| Compound | Method | Remark | Result |
|---|---|---|---|
| (Al2O3)0.47(Y2O3)0.41(Sc2O3)0.12 glass | ML-HSE06 | a learned potential made the glass | predicted gap with tail states 5.21 eV |
| amorphous 91.3SiO2·7.1La2O3·1.6Y2O3 | ML-r2SCAN | a learned potential made the glass | predicted gap with tail states 4.60 eV |
| Ge33Sb6Se61 glass | ML-r2SCAN+D3 | a learned potential made the glass | predicted gap without tail states 1.61 eV |
| amorphous Al61Y23Ti16 oxide | ML-HSE06 | a learned potential made the glass | predicted gap with tail states 4.64 eV |
| AlO1.245N0.17 glass | ML-r2SCAN | a learned potential made the glass | predicted gap with tail states 3.40 eV |
| amorphous Ge72Ti28 oxide | ML-r2SCAN | a learned potential made the glass | predicted gap with tail states 3.48 eV |
| As57Se30S13 glass | ML-HSE06 | a learned potential made the glass | predicted gap without tail states 2.07 eV |
| Si0.75Y0.2Ti0.05O1.761N0.093 glass | ML-HSE06 | a learned potential made the glass | predicted gap with tail states 4.41 eV |
| Ga17Ge26Sb5S52 glass | ML-HSE06 | a learned potential made the glass | predicted gap without tail states 2.21 eV |
| amorphous La46Sc45Sr9 oxide | ML-r2SCAN | a learned potential made the glass | predicted gap with tail states 3.84 eV |
| amorphous 83.7SiO2·14.3MgO·2Ta2O5 | ML-HSE06 | a learned potential made the glass | predicted gap with tail states 5.46 eV |
| Si11As31Te37S21 glass | ML-r2SCAN+D3 | a learned potential made the glass | predicted gap without tail states 1.36 eV |
| amorphous As43Ge10Se47 | ML-HSE06 | a learned potential made the glass | predicted gap without tail states 2.07 eV |
| amorphous Si71Mg24La5 oxide | ML-HSE06 | a learned potential made the glass | predicted gap with tail states 5.60 eV |
| amorphous Al51Sc35Ti10Si4 oxide | ML-r2SCAN | a learned potential made the glass | predicted gap with tail states 3.37 eV |
| amorphous Si73Al22Ta5 oxynitride with 17% N | ML-HSE06 | a learned potential made the glass | predicted gap with tail states 4.50 eV |
| amorphous Si68Pr32 oxide | ML-r2SCAN | a learned potential made the glass | predicted gap with tail states 4.55 eV |
| Ge48Sb26Te26 glass | ML-r2SCAN+D3 | a learned potential made the glass | predicted gap without tail states 1.01 eV |
| amorphous 93SiO2·4.8Al2O3·2.1Ta2O5 | ML-r2SCAN | a learned potential made the glass | predicted gap with tail states 4.57 eV |
| Si6Te9Se85 glass | ML-HSE06 | a learned potential made the glass | predicted gap without tail states 2.07 eV |
| Si0.8Ta0.2O1.476N0.416 glass | ML-r2SCAN | a learned potential made the glass | predicted gap with tail states 2.57 eV |
| Tl35Ga24Sb5Se36 glass | ML-HSE06 | a learned potential made the glass | predicted gap without tail states 1.91 eV |
| (Al2O3)0.827(La2O3)0.096(SiO2)0.077 glass | ML-HSE06 | a learned potential made the glass | predicted gap with tail states 5.32 eV |
| amorphous As12Ge12Te76 | ML-r2SCAN+D3 | a learned potential made the glass | predicted gap without tail states 0.95 eV |